ML estimates for materials that may not exist (not simulated directly)

- ZnV2S6 (space group C2/c), at a temperature of 300 K: ML-r2SCAN+U monoisotopic lattice thermal conductivity 2.03 W/mK
- Li4CaFeCoB2S8 (space group P21), at a temperature of 300 K: ML-r2SCAN+rVV10 monoisotopic lattice thermal conductivity 1.66 W/mK
- BaMoN3 (space group P1), at a temperature of 300 K: ML-DFT-r2SCAN monoisotopic lattice thermal conductivity 5.1 W/mK
- ordered MoSe0.5S1.5 (space group Cmce), at a temperature of 300 K: ML-r2SCAN+rVV10 monoisotopic lattice thermal conductivity 54 W/mK
- HgBeTe2 (space group P3221): ML-r2SCAN+rVV10 isotropic average of the lattice thermal conductivity tensor at room temperature without isotopic disorder (phonon Boltzmann equation, r2SCAN meta-GGA) 1.36 W/mK
- Sr5As2SO (space group C2/m), at a temperature of 300 K: ML-DFT-r2SCAN monoisotopic lattice thermal conductivity 1.13 W/mK
- sodium pyrosulphate (Na2S2O7) (space group P1), at a temperature of 300 K: ML-DFT-r2SCAN monoisotopic lattice thermal conductivity 0.89 W/mK
- CdSiSb2 (space group I-42d): ML-r2SCAN+rVV10 isotropic average of the lattice thermal conductivity tensor at room temperature without isotopic disorder (phonon Boltzmann equation, r2SCAN meta-GGA) 6.0 W/mK
- LiB6C (space group Cmce): ML-DFT-r2SCAN isotropic average of the lattice thermal conductivity tensor at room temperature without isotopic disorder (phonon Boltzmann equation, r2SCAN meta-GGA) 45 W/mK
- Ca7CuOs2O12 (space group C2), at a temperature of 300 K: ML-DFT-r2SCAN monoisotopic lattice thermal conductivity 2.49 W/mK
- HfSn2S4 (space group Pnma): ML-r2SCAN+rVV10 isotropic average of the lattice thermal conductivity tensor at room temperature without isotopic disorder (phonon Boltzmann equation, r2SCAN meta-GGA) 1.20 W/mK
- La2Ga3P3Se3 (space group Pmm2), at a temperature of 300 K: ML-r2SCAN+rVV10 monoisotopic lattice thermal conductivity 3.3 W/mK
- DyCuO3 (space group Cm), at 300 K: ML-r2SCAN+U monoisotopic lattice thermal conductivity 9.8 W/mK
- CaZn2O3 (space group Imm2), temperature: 300: ML-DFT-r2SCAN isotropic average of the lattice thermal conductivity tensor at room temperature without isotopic disorder (phonon Boltzmann equation, r2SCAN meta-GGA) 13.2 W/mK
- BaGa2O4 (space group P4/nbm), temperature: 300: ML-r2SCAN+rVV10 isotropic average of the lattice thermal conductivity tensor at room temperature without isotopic disorder (phonon Boltzmann equation, r2SCAN meta-GGA) 4.4 W/mK
- AgAl5Te8 (space group P-42m), at a temperature of 300 K: ML-r2SCAN+rVV10 monoisotopic lattice thermal conductivity 2.72 W/mK